Surrogate-model predictions (not calculations):

formula, symmetry, functional, DD-r2SCANH minimum direct gap minus fundamental gap [eV]
Ag2TiO3, Cmc21, ML-DD-r2SCANH with spin-orbit coupling, 0.382
Ca1 O6 Te1 Zr1, P312, ML-DD-r2SCANH with spin-orbit coupling, 0.134
As1 Na1 Se1 Te1, Cc, ML-DD-r2SCANH with spin-orbit coupling, 0.054
SrAg2SiTe4, I222, ML-DD-r2SCANH with spin-orbit coupling, 0.140
F1 Na1 O3 W1, P2_1/m, ML-DD-r2SCANH with spin-orbit coupling, 0.046
Ag3 Al3 Fe6 Ir6 Si14, Fm-3m, ML-DD-r2SCANH, 0.085
Ag1 Ga1 Se4 Zn2, I-4, ML-DD-r2SCANH with spin-orbit coupling, 0.001
B1 O2 Sc1 Te1, Cmc2_1, ML-DD-r2SCANH with spin-orbit coupling, 0.445
F1 Ga1 Se1, I-4m2, ML-DD-r2SCANH, 0.006
C4H7N3O5S, Cc, ML-DD-r2SCANH with spin-orbit coupling, 0.031
uranyl oxide, P6mm, ML-DD-r2SCANH with spin-orbit coupling, 0.051
Ag1 Ba2 O10 Ta3, I-4m2, ML-DD-r2SCANH with spin-orbit coupling, 0.256